compound, space group, method, refractive index at long wavelengths
hexagonal Y3CoAlSe7, P6_3, ML-r2SCAN shifted to the HSE06 gap, 2.66
orthorhombic Li2HgSI2, Cmc2_1, ML-r2SCAN+rVV10 shifted to the HSE06 gap, 2.02
VO(IO4), C2/m, ML-r2SCAN+rVV10 shifted to the HSE06 gap, 2.28
cubic Ag4FeF7, F-43m, ML-r2SCAN shifted to the HSE06 gap, 1.68
monoclinic K2LiLuF6, C2/c, ML-r2SCAN shifted to the HSE06 gap, 1.432
monoclinic RbTaOBr2Cl2, C2, ML-r2SCAN+rVV10 shifted to the HSE06 gap, 1.99
monoclinic Sn2Pt(SeO3)2Cl2, Cm, ML-r2SCAN shifted to the HSE06 gap, 2.05
orthorhombic In2CuBr3, Imm2, ML-r2SCAN shifted to the HSE06 gap, 2.46